Provenance: each value below was estimated by a machine-learned model emulating the named method, and none was calculated or measured. Some random noise has been added.

Estimated HSE06 | Ru substituting for Si as a nearest neighbour of a single Ag atom replacing Si in SiGe, ordered as zinc blende (the real alloy is random) | pair binding energy (neutral charge states, negative if unbound) | 0.18 eV
Method: estimated HSE06; property: association energy (energy released on pairing, with all species neutral); structure: a defect pair in LaAlO3 with interstitial Li next to S substituting for O; value: about 0.6 eV.
If estimated HSE06 is used for a defect pair in GeO2 (P3121) with the Fe interstitial next to substitutional Ba on the Ge site, the resulting pair binding strength (energy by which the neutral pair lies below its separate neutral constituents) is 7.2 eV.
The estimated HSE06 pair dissociation energy (energy needed to split the neutral pair into isolated neutral defects) for the Sn_Zr substitutional defect and the Nb_i defect on neighbouring sites in zircon, ZrSiO4 is about 2.1 eV.
Result for the complex formed when a single Nb interstitial joins a single AlV defect in Ge, estimated HSE06 level, sequential binding energy (energy with which the preformed neutral cluster holds one further neutral interstitial): 2.0 eV.
If you need the pair stabilization energy (energy saved by combining two neutral defects into a neutral complex) for a pair of adjacent defects in zinc-blende AlAs comprising a single H atom replacing As and a single S atom replacing As, estimated HSE06 gives 1.3 eV.
In the estimated r2SCAN description of In substituting for Si at the Si(111) face beneath a layer of V3B2 (remark: an idealized interface), the interfacial segregation energy is -1.38 eV.
